Values estimated by a neural network for known or invented materials.

compound & symmetry & system & method & result \\
\hline
CaCdSi2Br6Cl6 & R-3m & - & ML-r2SCAN+rVV10 & hole effective mass 4 m0 \\
Sc in Cu at 750 K & - & - & ML-r2SCAN & free energy change per solute atom on segregation from the bulk to grain boundaries -0.8 eV \\
La7Sn3C2 & Cmmm & (110) surface & ML-r2SCAN & work function Φ 2.4 eV \\
Ga$_{4}$SiSb$_{2}$S & #121 & - & ML-r2SCAN & ε$_{∞}$ 13 \\